Estimates, from a fitted model

The room-temperature ML-estimated formation enthalpy per atom of Ce2Sn comes to -0.37 eV/at..

The room-temperature ML-estimated bulk modulus B of Co7Fe comes to 149 GPa.